Estimated by a model fitted to DFT

With ML-estimated r2SCAN+rVV10, we obtain for the R-3m BaGeF<sub>6</sub>(10-10)/Fm-3m Rb<sub>2</sub>PbCl<sub>6</sub>(100) interface a W<sub>sep</sub> of 0.42 J/m².
With ML-estimated r2SCAN+rVV10, we obtain for the I4/mmm NbGa<sub>3</sub>(101)/P6<sub>3</sub>/mmc Re(10-11) interface a W<sub>sep</sub> of 4.4 J/m².
Calculations on Sc(0001) on Ga2O3(0001) (corundum structure) with ML-estimated r2SCAN+rVV10 (remark: this method failed a lab check: a work of adhesion's change between two substrates) yield a W<sub>sep</sub> of 3.08 J/m².
Calculations on the Cmcm SrSn(010)/I4/mmm In(001) interface with ML-estimated r2SCAN+rVV10 yield a W<sub>sep</sub> of 0.92 J/m².
With ML-estimated r2SCAN+rVV10, we obtain for Im-3m Nb(110) on R-3m RbSmSe2(10-14) (remark: this method failed a lab check: work of separation) a W<sub>sep</sub> of 1.42 J/m².
With ML-estimated r2SCAN+rVV10, we obtain for the P6<sub>3</sub>/mmc Be(10-11)/Fd-3m LaRh<sub>2</sub>(100) interface a W<sub>sep</sub> of 3.47 J/m².
Calculations on the Fm-3m VH<sub>2</sub>(111)/Pmmn Cu<sub>3</sub>Al(100) interface with ML-estimated r2SCAN+rVV10 yield a W<sub>sep</sub> of 2.27 J/m².
Calculations on the I4/mcm Mo<sub>5</sub>Si<sub>3</sub>(110)/P6<sub>3</sub>/mmc Na<sub>3</sub>P(0001) interface with ML-estimated r2SCAN+rVV10 (remark: this method failed a lab check: work of separation) yield a W<sub>sep</sub> of 1.22 J/m².
With ML-estimated r2SCAN+rVV10, we obtain for the I4/mmm In(001)/Pnma BaH<sub>2</sub>(001) interface (remark: this method failed a lab check: work of separation) a W<sub>sep</sub> of 0.7 J/m².
With ML-estimated r2SCAN+rVV10, we obtain for the R-3m KHoS<sub>2</sub>(0001)/I4/mmm SnF<sub>4</sub>(001) interface a W<sub>sep</sub> of 0.3 J/m².
With ML-estimated r2SCAN+rVV10, we obtain for the Pm-3m SrTl(110)/R-3m NaHF<sub>2</sub>(01-12) interface (remark: this method failed a lab check: work of separation) a W<sub>sep</sub> of 0.53 J/m².
With ML-estimated r2SCAN+rVV10, we obtain for the Pm-3m NbRh<sub>3</sub>(110)/Pnnm CaBr<sub>2</sub>(110) interface (remark: this method failed a lab check: work of separation) a W<sub>sep</sub> of 0.78 J/m².
With ML-estimated r2SCAN+rVV10, we obtain for I4/mmm Y2BiO2(001) on Fm-3m Ar(100) (remark: this method failed a lab check: work of separation) a W<sub>sep</sub> of 0.18 J/m².
With ML-estimated r2SCAN+rVV10, we obtain for the Fm-3m NiSi<sub>2</sub>(111)/Pbam Y<sub>4</sub>C<sub>5</sub>(110) interface a W<sub>sep</sub> of 2.26 J/m².
With ML-estimated r2SCAN+rVV10, we obtain for the Pbcn FeAl<sub>3</sub>Si<sub>2</sub>(100)/Fm-3m ZrO<sub>2</sub>(111) interface (remark: this method failed a lab check: work of separation) a W<sub>sep</sub> of 1.18 J/m².
With ML-estimated r2SCAN+rVV10, we obtain for the P4<sub>1</sub>32 Nb<sub>3</sub>Al<sub>2</sub>C(110)/P6/mmm YbSi<sub>2</sub>(11-20) interface a W<sub>sep</sub> of 2.65 J/m².